Estimates for ideal, clean interfaces

According to ML-r2SCAN+rVV10, In(001) (I4/mmm)/NiF2(100) (P42/mnm) (remark: this method failed a lab check: work of separation) has an ideal work of separation (W_sep) of 0.43 J/m^2.

At the ML-r2SCAN+rVV10 level, Fe(110) (Im-3m)/Nb3Si2(110) (P4/mbm) shows an ideal work of separation (W_sep) of 4.44 J/m^2.

According to ML-r2SCAN+rVV10, Pm-3m TiRe(111) on I4/mmm WSi2(001) has an ideal work of separation (W_sep) of 5.57 J/m^2.

According to ML-r2SCAN+rVV10, LaTe(100) (Fm-3m)/Sc4C3(100) (I-43d) (remark: this method failed a lab check: work of separation) has an ideal work of separation (W_sep) of 1.24 J/m^2.

At the ML-r2SCAN+rVV10 level, P63/mmc Mg(10-10) on R-3m Ti5Al2C3(0001) shows an ideal work of separation (W_sep) of 2.83 J/m^2.

At the ML-r2SCAN+rVV10 level, W(110) (Im-3m)/Li3P(10-10) (P63/mmc) (remark: this method failed a lab check: work of separation) shows an ideal work of separation (W_sep) of 1.75 J/m^2.

According to ML-r2SCAN+rVV10, K(110) (Im-3m)/ZrSi2(001) (Cmcm) has an ideal work of separation (W_sep) of 0.83 J/m^2.

At the ML-r2SCAN+rVV10 level, Th(100) (Fm-3m)/Na4OI2(001) (I4/mmm) (remark: this method failed a lab check: work of separation) shows an ideal work of separation (W_sep) of 0.29 J/m^2.